Formula & Symmetry & System & Method & Remark & Result \\
\hline
amorphous Zn48Sn40Al12 oxide & - & - & ML-r2SCAN & a learned potential made the glass & static k value 14 \\
monoclinic Ba7Au4P & Cm & (010) facet & ML-RPBE & - & adsorption energy of atomic hydrogen at the GGA-RPBE level -0.4 eV \\
NiSi contact on 6H-SiC(000-1) & - & - & ML-r2SCAN & - & interface energy E_int 2.0 J/m^2 \\
a-SiO2/a-HfO2 heterostructure with a ternary oxide interlayer of 75 cation% Gd and 25 cation% Ga & - & - & ML-r2SCAN & a learned potential made the glass; this method failed a lab check; the HfO2 is largely crystalline & threshold-voltage change (ΔV_TH) -0.35 V \\
rhombohedral BaSn2MgO6 & R3 & - & ML-r2SCAN & - & effective mass of electrons 0.3 m_e \\
tetragonal ordered Ta0.8Nb0.2Ru & P4/mmm & (111) facet & ML-r2SCAN & - & work function φ 4.1 eV \\
Se0.46P0.38As0.16 glass & - & - & ML-r2SCAN with HSE06's shift & a learned potential made the glass; this method failed a lab check & predicted Tauc optical gap 1.5 eV \\
LiCuB2Se4 & P2221 & - & ML-r2SCAN & - & B_0 74 GPa \\
monoclinic CaMo2O4 & Cm & - & ML-r2SCAN+U & - & shear modulus G 52 GPa \\
orthorhombic BaF2 (barium fluoride) & Pnma & - & ML-HSE06 & - & electronic part of the relative permittivity (ε_el) 2.4 \\
triclinic Fr3Tl2Sb5Cl12F8 & P-1 & (011) facet & ML-r2SCAN+rVV10 & - & ionisation energy 6.6 eV \\
Ca10(SeO4)6S & P-3 & - & ML-r2SCAN & - & shear modulus G 30 GPa \\
TaNb3C4 & Pm-3m & neutral Nb vacancy, Nb-rich & ML-r2SCAN & - & formation energy E_f 3.7 eV \\
NbSi2 contact on AlGaN2(10-10) & - & - & ML-r2SCAN with HSE06 band edges & this method failed a lab check & n-SBH 1.4 eV \\
tetragonal Ca2Zr5InN8 & I41md & - & ML-r2SCAN & - & shear modulus G 133 GPa \\
orthorhombic ZnBeS2 & Pna21 & - & ML-r2SCAN & - & hole effective mass 1.0 m_e \\
In0.8Si0.15Ga0.05O1.58 glass & - & - & ML-r2SCAN+rVV10 & a learned potential made the glass & mass per unit volume 6.2 g/cc \\
P63/m Si3N4(10-10) on P41212 TeO2(101) & - & - & ML-r2SCAN+rVV10 with HSE06 band edges & - & valence band lineup (Si3N4 measured from TeO2) 0.7 eV \\
orthorhombic Os2Ir & Pnnm & - & ML-HSE06 & - & predicted bandgap 0.0 eV \\
TaB2 contact on Si(111) & - & - & ML-r2SCAN with HSE06 band edges & this method failed a lab check & n-SBH 0.5 eV \\
Ca0.5Pb0.5ZrO3/LaScO3 on La0.5Bi0.5ScO3(001) & - & - & an ML model of a dielectric-dependent hybrid with spin–orbit coupling & this method failed a lab check & valence band lineup (Ca0.5Pb0.5ZrO3 measured from LaScO3) 1.1 eV \\
HgCdTe (Hg content 62.5%)/InP interface on a (110) InP substrate & - & - & ML-HSE06 with spin–orbit coupling & this method failed a lab check & conduction band lineup (InP measured from Hg0.625Cd0.375Te) 0.3 eV \\
CuInTe2 & I-42d & Cr on In's site & ML-r2SCAN+rVV10 with HSE06 band edges & further charges may be stable & transition level ε(+1/0) measured from the VBM 0.1 eV \\
bilayer ScAsS4 & - & - & ML-r2SCAN+rVV10 & this method failed a lab check & work of adhesion 0.24 J/m^2 \\